Wherever a method is named below, the value is a machine-learned estimate of what it would give, not a calculation or measurement. Some random noise has been added.

ML-HSE06 trapping energy (energy released when the neutral cluster binds one more neutral interstitial) for the defect in Ge made by adding interstitial Au to the dopant-decorated vacancy Al3V: 4.7 eV.
If you need the binding energy (energy released when two neutral defects form a neutral pair) for a pair of adjacent defects in fluorite CaF2 comprising the Ca monovacancy and one Mo atom in place of a host Ca atom, ML-HSE06 gives 7.6 eV.
According to ML-HSE06, the sequential binding energy (energy with which the preformed neutral cluster holds one further neutral interstitial) for the Se2V complex in silicon with a single Ni interstitial attached equals 2.4 eV.
For the interfacial segregation energy (energy at the preferred interface site, taking the semiconductor interior as zero) for interstitial Ta located at the Si(001)/Er boundary (remark: an idealized interface), the ML-r2SCAN value is about -2.0 eV.
